Ti<sub>3</sub>Se<sub>4</sub>Br<sub>2</sub> (C2/m) was studied in ML-r2SCAN meta-GGA, where its E<sub>form</sub> equals -1.36 eV per atom.
Within ML-r2SCAN meta-GGA, ZnCu2 (Cmcm) is found to have an ω<sub>p</sub> of 8.85 eV.
Ra<sub>8</sub>ZrTi<sub>7</sub>O<sub>24</sub> (radium zirconium titanium oxide) (I4mm) was studied in ML-HSE06 hybrid DFT, where its clamped-ion dielectric permittivity ε(∞) equals 4.80.
Ca<sub>2</sub>LaW<sub>4</sub>O<sub>12</sub> (calcium lanthanum tungsten oxide) (Pm) was studied in ML-HSE06 hybrid DFT, where its estimated VBM–CBM gap equals 0.75 eV.
Within ML-r2SCAN meta-GGA, Ni<sub>2</sub>(HPO<sub>3</sub>)<sub>2</sub>·5H<sub>2</sub>O (P-1) is found to have a hole effective mass of 15.8 m₀.
Within ML-r2SCAN+rVV10 with HSE06 band edges, a film of monoclinic TaON(100) on rhombohedral Al<sub>2</sub>O<sub>3</sub>(01-12), fit 2 is found to have a valence band offset (TaON relative to Al<sub>2</sub>O<sub>3</sub>) of 1.56 eV.
Within ML-r2SCAN+rVV10, C<sub>6</sub>H<sub>15</sub>N<sub>3</sub>OP<sub>2</sub> (P-3) is found to have an estimated VBM–CBM gap of 4.63 eV.
glassy Co<sub>0.77</sub>Nb<sub>0.1</sub>Si<sub>0.13</sub> was studied in ML-r2SCAN meta-GGA (remark: a learned potential made the glass; the modulus is about 15% above a fully relaxed glass's), where its modulus of elasticity in tension equals 167 GPa.
cubic CaS(100) on kesterite Cu<sub>2</sub>ZnSnS<sub>4</sub>(100) was studied in ML-r2SCAN+rVV10 (remark: this method failed a lab check), where its work of separation equals 0.31 J m⁻².
LaGe on InGaAs<sub>2</sub>(001) was studied in ML-r2SCAN with HSE06 band edges (remark: this method failed a lab check), where its n-SBH equals -0.39 eV.
Within ML-r2SCAN+D4, LuScS<sub>3</sub> (lutetium scandium sulfide) (P2<sub>1</sub>/m) is found to have an isotopically pure average lattice thermal conductivity at room temperature (r2SCAN, BTE) of 4.8 W/m-K.
Within ML-r2SCAN+rVV10, orthorhombic AlInN<sub>2</sub>(010) [wurtzite (10-10)] on trigonal Pr<sub>2</sub>O<sub>3</sub>(0001) (remark: this method failed a lab check) is found to have a work of separation of 1.58 J m⁻².
Within ML-r2SCAN with HSE06 band edges, Hf<sub>2</sub>Si on Ge(111) (remark: this method failed a lab check) is found to have an n-SBH of 0.55 eV.
NaCaAs (P1) was studied in ML-r2SCAN+rVV10, where its E<sub>form</sub> equals -1.01 eV per atom.
tetragonal Ba<sub>2</sub>ZrO<sub>4</sub>(001) on cubic Y<sub>2</sub>O<sub>3</sub>(110) was studied in ML-r2SCAN+rVV10 (remark: this method failed a lab check), where its work of separation equals 1.42 J m⁻².
Within ML-r2SCAN+rVV10, Zn<sub>2</sub>BeCl<sub>6</sub> (zinc beryllium chloride) (C2/c) is found to have an estimated VBM–CBM gap of 5.05 eV.